Surrogate-model predictions

Compound  Space group  Case  Functional  Remark  Result
germanium (Ge)  -  C interstitial adjacent to the O interstitial  surrogate hybrid DFT (HSE06)  shallow levels aren't counted  charge-state transition level (0/1+) referenced to the VBM 0.1 eV
monoclinic HfO2  P21/c  Lu on Hf's site next to N on O's site  ML-predicted hybrid DFT (HSE06)  shallow levels aren't counted  charge-state transition level (3+/4+) referenced to the VBM 0.73 eV
4H-silicon carbide  -  Ga at the C position adjacent to Pt at the Si position  ML-estimated hybrid DFT (HSE06)  shallow levels aren't counted  charge-state transition level (3-/2-) referenced to the VBM 3.14 eV
rhombohedral LAO  -  P at the Al position adjacent to Ti at the Al position  ML-predicted hybrid DFT (HSE06)  shallow levels aren't counted  charge-state transition level (0/2+) referenced to the VBM 4.36 eV